compound; symmetry; case; theory; remark; result
rhenium(0001)–C49-type titanium disilicide (010) interface; -; -; ML-r2SCAN+rVV10; this method failed a lab check; work of separation 4.30 J m⁻²
cubic Au7HfMnY14; Fm-3m; -; ML-PBEsol + spin-orbit coupling; -; bulk resistivity at room temperature 199 μΩ·cm
cubic GaGe3Mg8; Pm-3m; -; ML-PBEsol; -; bulk modulus B_0 50.6 GPa
amorphous La0.6Y0.4O1.29N0.14 on 4H-SiC; -; -; ML-r2SCAN with hybrid band edges; "a learned potential made the glass; this method failed a lab check"; CBO (La0.6Y0.4O1.29N0.14 relative to 4H-SiC) -0.04 eV
Ba2MnAl4Fe8O18; Pmc21; -; ML-r2SCAN+U; -; m_e* 3.3 mₑ
zinc hexafluorostannate (01-12) covered by CaZn2As2(0001), lattice match 2; -; -; ML-r2SCAN+rVV10; this method failed a lab check; work of separation 0.30 J m⁻²
β-Al1.25Ga0.75O3/β-Al1.5Ga0.5O3 on β-Ga2O3(−201); -; -; an ML model of a dielectric-dependent hybrid + spin-orbit coupling; this method failed a lab check; conduction band offset E_c(β-Al1.5Ga0.5O3) − E_c(β-Al1.25Ga0.75O3) 0.18 eV
V6ZnAl; Amm2; (102) surface; ML-RPBE; -; hydrogen adsorption energy calculated with the RPBE functional -0.95 eV